Estimated by a model fitted to DFT

With ML-r²SCAN+rVV10, we obtain for the orthorhombic V$_{3}$B$_{4}$(001)/hexagonal CdS(10$\bar{1}$0) interface (remark: this method failed a lab check: work of separation) a W$_{sep}$ of 1.91 J/m^2.
With ML-r²SCAN+rVV10, we obtain for Pd(111) on YAlO3(100) (orthorhombic perovskite structure) (remark: this method failed a lab check: a work of adhesion's change between two substrates) a W$_{sep}$ of 1.42 J/m^2.
Calculations on the cubic ScPtSb(100)/cubic ZnTe(110) interface with ML-r²SCAN+rVV10 yield a W$_{sep}$ of 0.79 J/m^2.
With ML-r²SCAN+rVV10, we obtain for the cubic BaMoO$_{3}$(100)/cubic ErSb(100) interface a W$_{sep}$ of 1.44 J/m^2.
With ML-r²SCAN+rVV10, we obtain for the orthorhombic Pt$_{2}$Ge$_{3}$(001)/trigonal PdTe$_{2}$(0001) interface a W$_{sep}$ of 1.05 J/m^2.
With ML-r²SCAN+rVV10, we obtain for the cubic Na(110)/cubic ScS(100) interface a W$_{sep}$ of 0.44 J/m^2.
Calculations on PrCuS2(001) [P2_1/c]/GeTe(111) [Fm-3m] with ML-r²SCAN+rVV10 yield a W$_{sep}$ of 0.56 J/m^2.
With ML-r²SCAN+rVV10, we obtain for the cubic Fe$_{3}$Al(110)/tetragonal CoPt(101) interface a W$_{sep}$ of 4.5 J/m^2.
Calculations on the TaN(10$\bar{1}$0) (P$\bar{6}$m2)/orthorhombic Pd$_{2}$B(101) interface with ML-r²SCAN+rVV10 yield a W$_{sep}$ of 1.69 J/m^2.
Calculations on the cubic TiPtGe(110)/cubic InAs(100) interface with ML-r²SCAN+rVV10 yield a W$_{sep}$ of 2.34 J/m^2.
With ML-r²SCAN+rVV10, we obtain for the hexagonal YGa$_{2}$(10$\bar{1}$1)/cubic Li(110) interface a W$_{sep}$ of 1.67 J/m^2.
Calculations on a film of Na(110) on Sn-ended CaSnO$_{3}$(010) with ML-r²SCAN+rVV10 (remark: this method failed a lab check: a work of adhesion's change between two substrates) yield a W$_{sep}$ of 1.79 J/m^2.
With ML-r²SCAN+rVV10, we obtain for the cubic TaIr$_{3}$(110)/tetragonal ZnSiAs$_{2}$(110) interface (remark: this method failed a lab check: work of separation) a W$_{sep}$ of 3.66 J/m^2.
Calculations on the cubic LaRu$_{2}$(111)/cubic Ta(110) interface with ML-r²SCAN+rVV10 yield a W$_{sep}$ of 3.14 J/m^2.
Calculations on F-43m BeSe(110) on Fd-3m Ca2Ta2O7(110) with ML-r²SCAN+rVV10 yield a W$_{sep}$ of 0.99 J/m^2.
With ML-r²SCAN+rVV10, we obtain for P63/mmc Zr(10-10) on Im-3m W(110) a W$_{sep}$ of 4.92 J/m^2.
Calculations on the cubic YMg(100)/tetragonal CaMoO$_{4}$(001) interface with ML-r²SCAN+rVV10 (remark: this method failed a lab check: work of separation) yield a W$_{sep}$ of 3.54 J/m^2.
With ML-r²SCAN+rVV10, we obtain for the hexagonal Mg(0001)/orthorhombic Zn$_{2}$PN$_{3}$(100) interface (remark: this method failed a lab check: work of separation) a W$_{sep}$ of 1.3 J/m^2.
Calculations on I41/amd Mo2N(001) on P-3m1 BaMg2Bi2(0001) with ML-r²SCAN+rVV10 (remark: this method failed a lab check: work of separation) yield a W$_{sep}$ of 1.41 J/m^2.
With ML-r²SCAN+rVV10, we obtain for Hf(0001) on Sr-ended SrVO3(001) (cubic perovskite structure) (remark: this method has passed no lab check, and failed one on pairs that react) a W$_{sep}$ of 1.83 J/m^2.
Calculations on the trigonal Sc$_{2}$C(01$\bar{1}$1)/orthorhombic Ru$_{5}$Si$_{3}$(010) interface with ML-r²SCAN+rVV10 yield a W$_{sep}$ of 3.59 J/m^2.
With ML-r²SCAN+rVV10, we obtain for the orthorhombic FeB(210)/cubic LuS(100) interface a W$_{sep}$ of 2.05 J/m^2.
Calculations on a film of Li(110) on C49-structured TiSi$_{2}$(111) with ML-r²SCAN+rVV10 (remark: this method has passed no lab check, and failed one on pairs that react) yield a W$_{sep}$ of 1.94 J/m^2.
Calculations on the orthorhombic Cu$_{2}$SnTe$_{3}$(101)/orthorhombic NbB(111) interface with ML-r²SCAN+rVV10 yield a W$_{sep}$ of 2.32 J/m^2.